RbLiSnF6 in P-31c, (11-20) surface
functional: ML-r2SCAN+rVV10
VBM depth below vacuum: 9.16 eV

GaN covered by amorphous Si0.6Lu0.4O1.1N0.47
functional: ML-r2SCAN with hybrid band edges
remark: a learned potential made the glass; this method failed a lab check
conduction band offset (Si0.6Lu0.4O1.1N0.47 relative to GaN): 2.46 eV

Pd(001) on a LiF(110) substrate
functional: ML-r2SCAN+rVV10
remark: this method failed a lab check
interfacial cleavage energy: 0.66 J/m^2

Cs2GeH6 in Ama2, #40
functional: ML-r²SCAN
hole eff. mass: 1.57 m_e

Sr2RhGa2 in C2/m, #12
functional: ML-r²SCAN
predicted band gap E_g: 0.00 eV

Ca2PtSe3 in P6/mmm, (10-11) surface
functional: ML-r²SCAN
surface formation energy: 0.48 J/m^2

amorphous Hf43Ta32Ge13W12 oxide
functional: ML-r2SCAN with HSE06's shift
remark: a learned potential made the glass; this method failed a lab check
predicted Tauc optical gap: 4.44 eV

Ca8Hg7ZnSe8S8 in Cm, #8
functional: ML-HSEsol
formation enthalpy: -1.26 eV atom⁻¹

film of largely disordered W3Ba on amorphous Al2O3
functional: ML-r²SCAN
remark: a learned potential made the glass; this method failed a lab check
metal gate effective work function: 3.18 eV

Rh2ZnSi in P4/mmm, #123
functional: ML-r²SCAN
formation enthalpy: -0.71 eV atom⁻¹

TiSnHg4S8 in P3121, Hg on Sn's site
functional: ML-r2SCAN with HSE06 band edges
remark: further charges may be stable
transition level ε(+/0) measured from the VBM: 0.56 eV

InGaSb2 covered by amorphous Al2O3
functional: ML-r2SCAN with hybrid band edges
remark: a learned potential made the glass; this method failed a lab check
conduction band offset (Al2O3 relative to InGaSb2): 3.06 eV

C9H7FO in P-1, (011) surface, from the bulk band edges
functional: ML-r²SCAN
VBM depth below vacuum: 5.74 eV

Cr5Si2B2 in Cmcm, #63
functional: ML-r²SCAN
plasma frequency: 1.85 eV

Rb2TiSe3 in Cmcm, #63, neutral missing Se atom (v(Se)), Se-rich
functional: ML-r2SCANh
E_f: 3.36 eV

rock-salt TmN(100)/tetragonal RbAlF4(001) interface
functional: ML-r2SCAN+rVV10 with HSE06 band edges
remark: 4f levels left out
valence band offset (TmN relative to RbAlF4): 3.65 eV

Ag0.5Na0.5TaO3/Ca0.5Ba0.5SnO3, coherently strained to (001)-oriented Na0.5Ag0.5SbO3
functional: an ML model of a dielectric-dependent hybrid with spin–orbit coupling
remark: this method failed a lab check
conduction band offset (Ba0.5Ca0.5SnO3 relative to Na0.5Ag0.5TaO3): -0.11 eV

Li6Mg2SnSe6 in R-3, (3-2-12) surface, from the bulk band edges
functional: ML-r2SCAN+rVV10
VBM depth below vacuum: 4.70 eV

GaP0.875As0.125/Al0.3125Ga0.6875As0.25P0.75, coherently strained to (001)-oriented GaAs
functional: ML-HSE06 with spin–orbit coupling
remark: this method failed a lab check
valence band offset (GaAs0.125P0.875 relative to Al0.3125Ga0.6875As0.25P0.75): 0.16 eV

amorphous lutetium yttrium silicon oxynitride (Y/(Lu+Y+Si) = 0.36, Si/(Lu+Y+Si) = 0.08, N/(N+O) = 0.4)
functional: ML-r2SCAN+rVV10
remark: a learned potential made the glass
Young's modulus of elasticity: 113 GPa

Ta3Rh2Pt3 in Immm, #71
functional: ML-r²SCAN
predicted band gap E_g: 0.00 eV

MoGa4Al in I4/mcm, #140
functional: ML-r²SCAN
predicted band gap E_g: 0.00 eV

Na2ScPC2O9 in I4mm
functional: ML-r²SCAN
high-frequency relative permittivity: 2.54

clinosafflorite (CoAs2), C at the As position (C(As))
functional: ML-DD-RSH-CAM
remark: further charges may be stable
transition level ε(0/-) measured from the VBM: 0.05 eV